Surrogate-model predictions

{"formula": "hexagonal LaCu2(10-11) deposited on kesterite Cu2ZnSnS4(100)", "xc": "ML-estimated r2SCAN+rVV10", "remark": "this method failed a lab check: work of separation", "work per unit area to separate the interface into two free surfaces [J/m²]": 1.82}
{"formula": "tetragonal MnF2(100) deposited on SiO2(001) [P41212]", "xc": "ML-estimated r2SCAN+rVV10", "work per unit area to separate the interface into two free surfaces [J/m²]": 1.55}
{"formula": "tetragonal AuI(001) deposited on cubic Si(100)", "xc": "ML-estimated r2SCAN+rVV10", "work per unit area to separate the interface into two free surfaces [J/m²]": 0.69}
{"formula": "Pmmn Cu3Sn(001) on P63/mmc Tb(0001)", "xc": "ML-estimated r2SCAN+rVV10", "work per unit area to separate the interface into two free surfaces [J/m²]": 2.86}
{"formula": "GaSe(0001) [P63/mmc] deposited on anti-Ruddlesden–Popper Ca4Bi2O(001)", "xc": "ML-estimated r2SCAN+rVV10", "work per unit area to separate the interface into two free surfaces [J/m²]": 0.32}
{"formula": "Fm-3m ThSe(100) on P42/mnm ZnF2(100)", "xc": "ML-estimated r2SCAN+rVV10", "remark": "this method failed a lab check: work of separation", "work per unit area to separate the interface into two free surfaces [J/m²]": 1.11}
{"formula": "Ga(010) on top of B-type pentoxide-type Ta2O5(110)", "xc": "ML-estimated r2SCAN+rVV10", "remark": "this method failed a lab check: a work of adhesion's change between two substrates", "reversible work per unit area to separate the interface into two free surfaces [J/m²]": 0.91}
{"formula": "orthorhombic HfSi(210) deposited on rhombohedral NaYS2(0001)", "xc": "ML-estimated r2SCAN+rVV10", "remark": "this method failed a lab check: work of separation", "work per unit area to separate the interface into two free surfaces [J/m²]": 0.32}
{"formula": "cubic SrPd2(111) deposited on rhombohedral NdAlO3(10-11)", "xc": "ML-estimated r2SCAN+rVV10", "remark": "this method failed a lab check: work of separation", "work per unit area to separate the interface into two free surfaces [J/m²]": 1.44}
{"formula": "tetragonal Mo3B2(110) deposited on cubic ZrB12(110)", "xc": "ML-estimated r2SCAN+rVV10", "work per unit area to separate the interface into two free surfaces [J/m²]": 5.07}
{"formula": "tetragonal NbPd3(101) deposited on cubic Mo3Ge(100)", "xc": "ML-estimated r2SCAN+rVV10", "work per unit area to separate the interface into two free surfaces [J/m²]": 4.6}
{"formula": "Os(0001) on top of Co-terminated FeSi-type CoSi(111)", "xc": "ML-estimated r2SCAN+rVV10", "remark": "this method has passed no lab check, and failed one on pairs that react", "reversible work per unit area to separate the interface into two free surfaces [J/m²]": 4.07}
{"formula": "P-6m2 WC(10-10) on P63/mmc NiSb(10-10)", "xc": "ML-estimated r2SCAN+rVV10", "work per unit area to separate the interface into two free surfaces [J/m²]": 1.41}
{"formula": "cubic YPd3(110) deposited on cubic GaAs(110)", "xc": "ML-estimated r2SCAN+rVV10", "remark": "this method failed a lab check: work of separation", "work per unit area to separate the interface into two free surfaces [J/m²]": 2.23}
{"formula": "Fm-3m Ni(100) on R-3m YOF(0001)", "xc": "ML-estimated r2SCAN+rVV10", "remark": "this method failed a lab check: work of separation", "work per unit area to separate the interface into two free surfaces [J/m²]": 0.61}
{"formula": "tetragonal NbP(103) deposited on tetragonal FePd(001)", "xc": "ML-estimated r2SCAN+rVV10", "work per unit area to separate the interface into two free surfaces [J/m²]": 4.07}
{"formula": "P63/mmc Pm(0001) on Cmcm Ca3VN3(010)", "xc": "ML-estimated r2SCAN+rVV10", "remark": "this method failed a lab check: work of separation", "work per unit area to separate the interface into two free surfaces [J/m²]": 1.42}
{"formula": "orthorhombic Ir2Si(001) deposited on tetragonal Hf3Ge(110)", "xc": "ML-estimated r2SCAN+rVV10", "work per unit area to separate the interface into two free surfaces [J/m²]": 5.77}
{"formula": "Sc(0001) on top of calcite-type CaCO3(10−14)", "xc": "ML-estimated r2SCAN+rVV10", "remark": "this method failed a lab check: a work of adhesion's change between two substrates", "reversible work per unit area to separate the interface into two free surfaces [J/m²]": 1.1}
{"formula": "tetragonal Mo2B(001) deposited on B2 ErMg(110)", "xc": "ML-estimated r2SCAN+rVV10", "work per unit area to separate the interface into two free surfaces [J/m²]": 3.49}
{"formula": "cubic GaAs(100) deposited on cubic CsPbCl3(100)", "xc": "ML-estimated r2SCAN+rVV10", "work per unit area to separate the interface into two free surfaces [J/m²]": 0.65}
{"formula": "half-Heusler LiAlSi(110) deposited on antiperovskite Sr3BiN(110)", "xc": "ML-estimated r2SCAN+rVV10", "work per unit area to separate the interface into two free surfaces [J/m²]": 0.76}
{"formula": "D03 Fe3Si(110) deposited on cubic HfW2(100)", "xc": "ML-estimated r2SCAN+rVV10", "work per unit area to separate the interface into two free surfaces [J/m²]": 4.34}
{"formula": "I4/mcm Ta2B(101) on Cmcm ScGe2(010)", "xc": "ML-estimated r2SCAN+rVV10", "work per unit area to separate the interface into two free surfaces [J/m²]": 4.05}
{"formula": "I41md NbP(001) on Fm-3m MgS(100)", "xc": "ML-estimated r2SCAN+rVV10", "remark": "this method failed a lab check: work of separation", "work per unit area to separate the interface into two free surfaces [J/m²]": 1.72}
{"formula": "P-4m2 CdZnTe2(100) [zincblende (110)] on F-43m GaAs(110)", "xc": "ML-estimated r2SCAN+rVV10", "work per unit area to separate the interface into two free surfaces [J/m²]": 0.47}
{"formula": "rock-salt CdO(100) deposited on tetragonal RbAlF4(001)", "xc": "ML-estimated r2SCAN+rVV10", "work per unit area to separate the interface into two free surfaces [J/m²]": 0.18}
{"formula": "cubic AuZn(100) deposited on orthorhombic ZrSi(111)", "xc": "ML-estimated r2SCAN+rVV10", "work per unit area to separate the interface into two free surfaces [J/m²]": 2.43}
{"formula": "fcc Cu(110) deposited on rhombohedral Ga2O3(10-11)", "xc": "ML-estimated r2SCAN+rVV10", "remark": "this method failed a lab check: work of separation", "work per unit area to separate the interface into two free surfaces [J/m²]": 1.57}
{"formula": "body-centered tetragonal In(001) deposited on orthorhombic Ca2Sn(001)", "xc": "ML-estimated r2SCAN+rVV10", "remark": "this method failed a lab check: work of separation", "work per unit area to separate the interface into two free surfaces [J/m²]": 1.15}
{"formula": "rhombohedral La4Ti3O12(0001) deposited on tetragonal ScPO4(110)", "xc": "ML-estimated r2SCAN+rVV10", "work per unit area to separate the interface into two free surfaces [J/m²]": 1.23}
{"formula": "Tl(0001) on top of scheelite-type CaWO4(001)", "xc": "ML-estimated r2SCAN+rVV10", "remark": "this method failed a lab check: a work of adhesion's change between two substrates", "reversible work per unit area to separate the interface into two free surfaces [J/m²]": 0.36}